None of the values below was calculated or measured; each is a machine-learned estimate of what the named method would yield. Some random noise has been added.

ML-predicted r2SCAN | Nb3Ga2 on Si(110) with the Pd interstitial at the interface (remark: an idealized interface) | energy of segregation (dopant at the optimal interface site minus dopant in the semiconductor) | about -2.2 eV
The entry for CuPd(110) on zircon-type YVO4(100) with O at 3/4 monolayer coverage where the two meet (remark: not checked against measurements) records the ML-predicted r2SCAN relaxed separation work (lower of the values for leaving the impurity on the film or on the substrate) as 0.31 J/m².
The ML-predicted HSE06 data give the pair stabilization energy (energy saved by combining two neutral defects into a neutral complex) for ZnTe (F-43m) containing the Mo interstitial and an interstitial Pt atom as nearest neighbours as 1.0 eV.
Q: What is the ML-predicted HSE06 neutral binding energy (referenced to the two isolated neutral defects, positive if pairing is favoured) for the first-neighbour pair formed by substitutional Sb on the Ga site and the H-on-N substitution in GaN? A: 3.08 eV.
Density functional theory with ML-predicted HSE06 puts the neutral-pair binding energy (positive when the pair is more stable than its separate neutral parts) for the nearest-neighbour pair of the Li-on-Si substitution and one Al atom in place of a host Si atom in Si at about 1.35 eV.
The segregation energy (energy change on moving the dopant from inside the semiconductor to its most stable interface site) that ML-predicted r2SCAN assigns to an interstitial Sc atom located at the Ge(110)/Ta (bcc) boundary (remark: an idealized interface) is -2.9 eV.
If ML-predicted HSE06 is used for a single Ag atom replacing Si adjacent to an extra Mn atom between lattice sites in SiGe, ordered as zinc blende (the real alloy is random), the resulting binding energy (cost of moving the two defects far apart, all species neutral) is 1.92 eV.
For a system consisting of ZrC on Si(110) with the Sb-on-Si substitution at the interface (remark: an idealized interface), the ML-predicted r2SCAN dopant segregation energy (best interface site relative to the semiconductor interior, negative if the interface is preferred) is -1.14 eV.
ML-predicted r2SCAN puts the relaxed separation work for the Al3Sc(111)/FeB-type HfSi(210) stack with B at a coverage of 1/4 ML between the layers (remark: not checked against measurements) at 2.7 J/m².
According to ML-predicted r2SCAN, the work of separation for the interface between Sn(100) and HfN(001) (rock salt structure) containing S at 0.83 monolayer coverage (remark: not checked against measurements) equals about 0.6 J/m².
With the ML-predicted HSE06 functional, the binding energy (cost of moving the two defects far apart, all species neutral) for the nearest-neighbour pair of an extra S atom between lattice sites and N at an interstitial site in wurtzite ZnO works out to 2.98 eV.
ML-predicted r2SCAN puts the separation energy per unit area (after relaxation, impurity kept on the side that minimizes the energy) for In(101) on Al-ended 211 MAX-type V2AlC(0001) with 0.43 ML of B where the two meet (remark: not checked against measurements) at 0.7 J/m².
We consider a film of Pd(111) on orthorhombic perovskite-type SrSnO3(001) with Cr at 5.4 atoms per nm² at the interface (remark: this method failed a lab check: a work of adhesion's change between two substrates), for which the ML-predicted r2SCAN+rVV10 work of adhesion (energy per area to part the interface into relaxed surfaces, leaving the impurity where the energy is lower) is about 2.5 J/m2.
For the vacancy-centred Sn4V cluster in Si (Fd-3m) after capturing the Zr_i defect, we find the ML-predicted HSE06 trap binding energy (last interstitial only, all species neutral, positive if trapped) to be 1.01 eV.
Evaluating the minimum segregation energy (interface minus semiconductor interior, at the most favourable site) for the Ge-on-Si substitution at the Si(111) face beneath a layer of BeAu (remark: an idealized interface) with ML-predicted r2SCAN gives about 0.1 eV.
Q: What is the ML-predicted HSE06 neutral-pair binding energy (positive when the pair is more stable than its separate neutral parts) for fluorite CaF2 with an interstitial Ti atom sitting right next to Ti on the Ca sublattice? A: 1.1 eV.
ML-predicted HSE06 puts the pair binding energy (neutral charge states, negative if unbound) for the Cu_Ge substitutional defect next to the Ni interstitial in SiGe (F-43m) at 1.5 eV.
[ML-predicted r2SCAN+rVV10] The work of separation (relaxed, with the impurity staying on whichever surface gives the lower energy) for Cu(111) on Ta-ended TaN(0001) (tungsten carbide structure) with H at 0.44 monolayer coverage where the two meet (remark: this method has passed no lab check, and failed one on pairs that react) is about 3.07 J/m².
